Values estimated by a neural network for materials that may not exist (not simulated directly)

[ML-r²SCAN+rVV10] Cmcm ScSi(111) on Pnma P2O5(100) (remark: this method failed a lab check): separation work = 0.29 J/m^2
[ML-r²SCAN+rVV10] Mg₂Sn(111) (Fm-3m)/ZnF₂(110) (P4₂/mnm) interface, fit 4 (remark: this method failed a lab check): separation work = 0.90 J/m^2
[ML-r²SCAN+rVV10] F-43m GaP(110) on F-43m InSb(110) (remark: this method failed a lab check): separation work = 0.58 J/m^2
[ML-r²SCAN+rVV10] Ni₃Sn₄(001) (C2/m)/WSe₂(0001) (P6₃/mmc) interface (remark: this method failed a lab check): separation work = 0.47 J/m^2
[ML-r²SCAN+rVV10] Al₂O₃(01-12) (R-3c)/ZnAs(100) (Pbca) interface (remark: this method failed a lab check): separation work = 0.67 J/m^2
[ML-r²SCAN+rVV10] SnO(001) (P4/nmm)/TiO₂(100) (P4₂/mnm) interface (remark: this method failed a lab check): separation work = 0.33 J/m^2
[ML-r²SCAN+rVV10] Rb₂PtS₂(011) (Immm)/Ca₃AsN(110) (Pnma) interface (remark: this method failed a lab check): separation work = 0.69 J/m^2
[ML-r²SCAN+rVV10] CrSBr(001) (Pmmn)/CdS(10-10) (P6₃mc) interface (remark: this method failed a lab check): separation work = 0.21 J/m^2
[ML-r²SCAN+rVV10] Pnma LaInO3(100) on Fd-3m C(110) (remark: this method failed a lab check): separation work = 2.35 J/m^2
[ML-r²SCAN+rVV10] Pm-3m LuPd(110) on P-3m1 Ta2C(0001) (remark: this method failed a lab check): separation work = 3.51 J/m^2
[ML-r²SCAN+rVV10] Ni₂Si(001) (Pnma)/TiO₂(101) (I4₁/amd) interface (remark: this method failed a lab check): separation work = 1.31 J/m^2
[ML-r²SCAN+rVV10] RuIn₃(101) (P4₂/mnm)/PbZrO₃(001) (Pbam) interface (remark: this method failed a lab check): separation work = 1.24 J/m^2
[ML-r²SCAN+rVV10] YBO₃(100) (Cmcm)/CuI(0001)B (P6₃mc) interface, fit 2 (remark: this method failed a lab check): separation work = 0.76 J/m^2
[ML-r²SCAN+rVV10] P42/mcm AgTaF6(001) on I-42d CuGaS2(101) (remark: this method failed a lab check): separation work = 0.60 J/m^2
[ML-r²SCAN+rVV10] LaBi(100) (Fm-3m)/BaO(100) (Fm-3m) interface (remark: this method failed a lab check): separation work = 0.74 J/m^2
[ML-r²SCAN+rVV10] La₂O₂Te(101) (I4/mmm)/Zr₃SiO₈(001) (I-42m) interface (remark: this method failed a lab check): separation work = 0.89 J/m^2
[ML-r²SCAN+rVV10] P4/mmm K2PdCl4(001) on Fd-3m Ge(111) (remark: this method failed a lab check): separation work = 0.20 J/m^2
[ML-r²SCAN+rVV10] HfH₂(112) (I4/mmm)/SrZn₂As₂(10-11) (P-3m1) interface (remark: this method failed a lab check): separation work = 1.29 J/m^2
[ML-r²SCAN+rVV10] P6/mmm MgB2(10-11) on Pm-3m LaZn(100) (remark: this method failed a lab check): separation work = 2.39 J/m^2
[ML-r²SCAN+rVV10] R-3m BaTiF6(01-12) on I-42d ZnCN2(100), fit 2 (remark: this method failed a lab check): separation work = 0.49 J/m^2
[ML-r²SCAN+rVV10] C2/m In2Ge2O7(010) on Fm-3m Cu(111) (remark: this method failed a lab check): separation work = 1.68 J/m^2
[ML-r²SCAN+rVV10] V₃Sb(110) (Pm-3n)/SnSe(111) (Cmcm) interface (remark: this method failed a lab check): separation work = 3.32 J/m^2
[ML-r²SCAN+rVV10] AlInAs₂(100) (P-4m2) [zincblende (110)]/CdSe(10-10) (P6₃mc) interface (remark: this method failed a lab check): separation work = 0.66 J/m^2
[ML-r²SCAN+rVV10] Hf(0001) (P6₃/mmc)/TiAlN₂(001) (P4/mmm) [rock salt (100)] interface (remark: this method failed a lab check): separation work = 3.08 J/m^2
[ML-r²SCAN+rVV10] CuAl₂(211) (I4/mcm)/Sb₂AsS₂(20-1) (C2/m) interface (remark: this method failed a lab check): separation work = 0.80 J/m^2
[ML-r²SCAN+rVV10] GaP(110) (F-43m)/LaPt₂(110) (Fd-3m) interface (remark: this method failed a lab check): separation work = 2.04 J/m^2
[ML-r²SCAN+rVV10] NbGe₂(0001) (P6₂22)/K(111) (Im-3m) interface, fit 3 (remark: this method failed a lab check): separation work = 1.00 J/m^2
[ML-r²SCAN+rVV10] BeO(10-10) (P6₃mc)/LiRhO₂(10-14) (R-3m) interface, fit 3 (remark: this method failed a lab check): separation work = 1.45 J/m^2
[ML-r²SCAN+rVV10] Fm-3m BaF2(111) on I-42d CuInS2(103) (remark: this method failed a lab check): separation work = 0.59 J/m^2
[ML-r²SCAN+rVV10] PdSi(111) (Pnma)/BaO₂(001) (I4/mmm) interface (remark: this method failed a lab check): separation work = 2.53 J/m^2
[ML-r²SCAN+rVV10] Pm(0001) (P6₃/mmc)/RuP₂(010) (Pnnm) interface (remark: this method failed a lab check): separation work = 3.16 J/m^2
[ML-r²SCAN+rVV10] Pmmn CuTe(001) on Pa-3 PdSb2(100), fit 2 (remark: this method failed a lab check): separation work = 0.37 J/m^2